# Surrogate-model predictions for real and hypothetical materials (not simulated directly)

BaxPb1−xSnO3 (x = 0.5)/BaSnxTi1−xO3 (x = 0.25) heterojunction, coherently strained to (001)-oriented NdScO3 by an ML model of a dielectric-dependent hybrid + spin-orbit coupling (remark: this method failed a lab check) -> conduction band offset (BaSn0.25Ti0.75O3 relative to Ba0.5Pb0.5SnO3) 0.22 eV
N3O2Ti12Zr3 (space group P63mc) by ML-DFT-r2SCAN -> formation energy from the elements -1.27 eV per atom